Learned estimates of DFT results for possibly hypothetical materials (not calculations)

amorphous As43Sb10Se47 was studied in ML-r²SCAN+D3 (remark: a learned potential made the glass), where its ΔE_form equals -0.02 eV atom⁻¹.

amorphous Si88Al12 oxynitride with 67% N was studied in ML-r²SCAN with HSE06's shift (remark: a learned potential made the glass; this method failed a lab check), where its predicted Tauc gap energy ET equals 4.95 eV.

chromium (110) on a sodium tantalate (120) substrate was studied in ML-r²SCAN+rVV10 with HSE06 band edges, where its Schottky barrier height for electrons equals 0.00 eV.

Within ML-r²SCAN, Mg3Ag (Pmmn) is found to have a bulk resistivity at room temperature of 5.6 uOhm cm.

Within ML-r²SCAN, SiO2/HfO2 (amorphous, oxide dipole layer with Ba/Bi = 75/25) (remark: a learned potential made the glass; this method failed a lab check; the HfO2 is largely crystalline) is found to have a Vt shift of -1.297 V.

LaMgTaO5 (P4/nmm) was studied in ML-r²SCAN, where its total (electronic + ionic) dielectric constant equals 13.9.

Within ML-r²SCAN, a dilute Cu solute in Pt (Fm-3m) is found to have an enthalpy of dissolution of the solute from its elemental form of -0.45 eV.

La2Cu2Ge2IrRu (P-1) was studied in ML-r²SCAN, where its bare plasma frequency ωpl equals 2.85 eV.

amorphous Al42Ta33Se25 oxynitride with 16% N was studied in ML-HSE (remark: a learned potential made the glass), where its predicted band gap Eg including band-tail states equals 3.76 eV.

Within ML-r²SCAN+rVV10 with HSE06 band edges, AgIn5Se8 (001) (P-42m) covered by sodium fluoride (100) (Fm-3m) is found to have a hole barrier from NaF into AgIn5Se8 of -2.85 eV.

The (001) surface of CaLu2O4 (Pnma) was studied in ML-r²SCAN, where its ionisation energy equals 5.75 eV.

sodium bismuthate (0001) (R-3) covered by gallium selenide (0001) (P-6m2) was studied in ML-r²SCAN+rVV10 with HSE06 band edges, where its hole barrier from GaSe into NaBiO3 equals 1.80 eV.

The (110) surface of LiZr2BO6 (I-42d) was studied in ML-r²SCAN, where its ionisation energy equals 6.98 eV.

Pd(001) on Co-ended CoSi(111) (FeSi structure) was studied in ML-r²SCAN+rVV10 (remark: this method failed a lab check), where its interfacial work of separation equals 4.01 J m⁻².

Within ML-r²SCAN, the (331) surface of TcN (Fm-3m) is found to have a work function φ of 4.54 eV.

Within ML-r²SCAN+rVV10, SrCaSiGeN4 (C2/c) is found to have a G-modulus of 72 GPa.

Within ML-r²SCAN+rVV10 with HSE06 band edges, gold (111)/monolayer MoSSe (Se side down) (remark: this method failed a lab check) is found to have a Schottky barrier height for electrons of 0.92 eV.

Within ML-r²SCAN, SrTi4(AsO4)6 (R-3) is found to have a total (electronic + ionic) dielectric constant of 18.3.

P20H20S2 (P-1) was studied in ML-r²SCAN+rVV10, where its enthalpy of formation equals -0.08 eV atom⁻¹.

Within ML-r²SCAN, lutetium(III) sulfide (Lu2S3) (I4_1/amd) (remark: without LO-TO splitting) is found to have a top zone-centre optical mode of 338 cm^-1.

strontium dichloride (SrCl2) (I2_12_12_1) (at a temperature of 300 K) was studied in ML-r²SCAN+rVV10, where its isotopically pure κph equals 1.14 W/mK.

Within ML-r²SCAN, NiGe3Sb3S5 (R3) is found to have an enthalpy of formation of -0.22 eV atom⁻¹.

Hf28B4C31 (P-43m) was studied in ML-r²SCAN, where its predicted bandgap energy equals 0.00 eV.

Cd2Ga2S5 (P-3m1) (at a temperature of 300 K) was studied in ML-r²SCAN+rVV10, where its isotopically pure κph equals 4.4 W/mK.